The numbers that follow are not calculations or measurements: all are machine-learned estimates of what the specified method would give. Some random noise has been added.

At the ML-r2SCAN level, the segregation energy per atom (most stable interface position minus a position inside the semiconductor) for the Na_i defect at the Si(001) face beneath a layer of Re (hcp) (remark: an idealized interface) is about -1.27 eV.
The interfacial dopant segregation energy obtained with ML-r2SCAN for a single vanadium interstitial in the interfacial region of Cu (fcc)/Si(111) (remark: an idealized interface) is about -1.4 eV.
With exchange and correlation described by ML-r2SCAN, the interface segregation energy (lowest-energy interface site minus semiconductor bulk site) for Sc at an interstitial site at the interface of Si(001) with an overlayer of Re (hcp) (remark: an idealized interface) is -3.43 eV.
The dopant segregation energy that ML-r2SCAN assigns to Ga occupying one Si site at the interface of NbRh3 (relaxed from COD 1539040) on SiGe(001) (remark: an idealized interface) is -0.86 eV.
The table lists the ML-r2SCAN interfacial segregation energy (energy at the preferred interface site, taking the semiconductor interior as zero) for the YAs/Si(001) interface with a single B atom replacing Si (remark: an idealized interface) as about -0.5 eV.
When O at an interstitial site in the interfacial region of amorphous Si0.6Ca0.4O1.16N0.29/SiGe(001) (remark: an idealized interface; a learned potential made the glass) is treated with ML-r2SCAN, the dopant segregation energy (best interface site relative to the semiconductor interior, negative if the interface is preferred) is -0.6 eV.
